compound	symmetry	case	functional	migration barrier [eV]
copper zinc germanium sulfide	I-4, no. 82	Cu diffusion via vacancies, ion charge: 1, path: the easiest	ML-HSE06 on a learned potential's paths	1.02